ML-r2SCAN predicts that amorphous SiO2/HfO2 with an oxide layer of 75% Gd and 25% Ga (remark: a learned potential made the glass; this method failed a lab check; the HfO2 is largely crystalline) has a threshold voltage shift of -0.345 V.